Task: estimate the ML-r2SCAN+rVV10 result for I4_1/a CaMoO4 (001)/Fm-3m NdN (100).
Answer: minimum atom–atom distance between film and substrate 2.50 angstrom

Task: estimate the ML-r2SCAN+rVV10 result for F-43m GaAs(110) on I-42d CuAlS2(110).
Answer: minimum atom–atom distance between film and substrate 2.33 angstrom

Task: estimate the ML-r2SCAN+rVV10 result for Fm-3m GeTe(100) on I41/amd MoB(001).
Answer: minimum atom–atom distance between film and substrate 2.17 angstrom

Q: What does ML-r2SCAN+rVV10 give for I4_1/amd YSi2 (001)/Fm-3m HgF2 (100)?
A: The minimum atom–atom distance between film and substrate is 1.67 angstrom.

Q: What does ML-r2SCAN+rVV10 give for R-3 Mo3Te4 (01-12)/R-3m MoB2 (10-11), lattice match 2?
A: The minimum atom–atom distance between film and substrate is 2.30 angstrom.

Q: What does ML-r2SCAN+rVV10 give for P4_2/mnm MgF2 (110)/I-43m Li3NbO4 (110)?
A: The minimum atom–atom distance between film and substrate is 1.92 angstrom.

Q: What does ML-r2SCAN+rVV10 give for Fm-3m RbF (100)/Fm-3m PbS (100)?
A: The minimum atom–atom distance between film and substrate is 2.68 angstrom.

Q: What does ML-r2SCAN+rVV10 give for P4_2/mnm CrO2 (100)/R-3 CaSnF6 (01-12)?
A: The minimum atom–atom distance between film and substrate is 2.04 angstrom.

Q: What does ML-r2SCAN+rVV10 give for P4/mmm NbIr(110) on I-42d CdSnAs2(101)?
A: The minimum atom–atom distance between film and substrate is 2.49 angstrom.

Q: What does ML-r2SCAN+rVV10 give for Fm-3m Rb2PbCl6 (100)/Pcca BiGaO3 (100)?
A: The minimum atom–atom distance between film and substrate is 2.87 angstrom.

Q: What does ML-r2SCAN+rVV10 give for Cmc2_1 K2Se3 (100)/Pnma GeSe (001)?
A: The minimum atom–atom distance between film and substrate is 2.59 angstrom.

Task: estimate the ML-r2SCAN+rVV10 result for Fd-3m LuIr2 (111)/Fd-3m Ge (100).
Answer: minimum atom–atom distance between film and substrate 2.43 angstrom

Task: estimate the ML-r2SCAN+rVV10 result for P4/mbm Nb3B2 (111)/Pcca BiGaO3 (001), lattice match 2.
Answer: minimum atom–atom distance between film and substrate 1.86 angstrom

Task: estimate the ML-r2SCAN+rVV10 result for Fm-3m Fe3Al (111)/P6_3/mmc MoSe2 (0001).
Answer: minimum atom–atom distance between film and substrate 2.41 angstrom

Q: What does ML-r2SCAN+rVV10 give for R-3m PtCoO2 (01-12)/Cmce BaSiN2 (010)?
A: The minimum atom–atom distance between film and substrate is 2.92 angstrom.

Q: What does ML-r2SCAN+rVV10 give for Pnnm CuSe2(010) on R-3m B6P(0001), fit 3?
A: The minimum atom–atom distance between film and substrate is 2.00 angstrom.

Q: What does ML-r2SCAN+rVV10 give for I4/mcm TlInSe2 (211)/P-42m AgIn5Se8 (001)?
A: The minimum atom–atom distance between film and substrate is 2.72 angstrom.

Task: estimate the ML-r2SCAN+rVV10 result for P-6m2 NbN (10-10)/Pmn2_1 Cu3PSe4 (010).
Answer: minimum atom–atom distance between film and substrate 1.95 angstrom

Q: What does ML-r2SCAN+rVV10 give for P-3m1 PtSe2 (0001)/P-43m Cu3TaS4 (110)?
A: The minimum atom–atom distance between film and substrate is 2.29 angstrom.

Q: What does ML-r2SCAN+rVV10 give for Pnma Ca3SiO (001)/Pm-3m BaSnO3 (110)?
A: The minimum atom–atom distance between film and substrate is 2.23 angstrom.

Q: What does ML-r2SCAN+rVV10 give for C222_1 BaNb2O6 (001)/P-3m1 Ba5Ta4O15 (0001)?
A: The minimum atom–atom distance between film and substrate is 2.23 angstrom.

Q: What does ML-r2SCAN+rVV10 give for P4_2/mnm MgF2 (100)/Pm-3m LuPd (110)?
A: The minimum atom–atom distance between film and substrate is 2.17 angstrom.

Q: What does ML-r2SCAN+rVV10 give for P-3m1 TiSe2 (0001)/Pm-3m LaZn (110)?
A: The minimum atom–atom distance between film and substrate is 2.63 angstrom.

Q: What does ML-r2SCAN+rVV10 give for P6/mmm YB2 (11-20)/I4/mmm Sr2ZnN2 (001)?
A: The minimum atom–atom distance between film and substrate is 1.70 angstrom.